Estimated by a model fitted to DFT

| compound | functional | remark | result |
|---|---|---|---|
| Cmmm Nb5B6(010) on P63/mmc MoS2(0001) | ML-r²SCAN+rVV10 | this method failed a lab check: work of separation | separation work 1.78 J m⁻² |
| Rh(111) on TiSi(210) (FeB structure) | ML-r²SCAN+rVV10 | this method has passed no lab check, and failed one on pairs that react | ideal work of separation (W_sep) 4.81 J m⁻² |
| Fm-3m NbC(100) on Pm-3n W(100) | ML-r²SCAN+rVV10 | - | separation work 4.19 J m⁻² |
| R-3m PtCoO2(0001) on P-421c Pd4S(001) | ML-r²SCAN+rVV10 | - | separation work 4.36 J m⁻² |